Estimates, from a fitted model

Table. ML-estimated thermal conductivity [W/m·K].
NbTeCl3: 1.0
AgFeSeO: 2.6
BaCa2V2O8: 2.2
CrSi0.6Ge0.4Te3 (space group R-3): 1.2
BeGeP2: 56
MgAuSb (space group P4/nmm, no. 129): 6.5
Te0.995S0.005: 1.9
Co2O: 19